Li$_2$Ga$_2$SiS$_6$ possesses an ML-estimated band gap of 4.12 eV. NbAg$_3$O$_4$ possesses an ML-estimated band gap of 2.21 eV. CsFeAs$_2$O$_7$ possesses an ML-estimated band gap of 2.39 eV. Li$_7$ErAl$_6$Ge$_3$Se$_{20}$ possesses an ML-estimated band gap of 2.38 eV.